Estimates, from a fitted model

# ML-estimated band-gap energy [eV]; ML-estimated volume per atom [Å³]; ML-estimated Debye temperature [kelvins]
Lu0.67Sc0.33FeO3 1.81 11.1 492
NaNd(IO3)4 4.27 15.7 242
KCa3B6ClO16 6.71 11.7 529
La0.75Ce0.25H2.9 1.58 11.5 376
Zr1.86Se0.15AgS3.85 1.58 22 240
Tl0.8Al0.8Sn0.2Se2 [I4/mcm] 1.90 28 160
Ca3.35Pr0.66Bi2.98Cd0.02 0.32 32 191
Cs2LuCu3Se4 1.82 25 188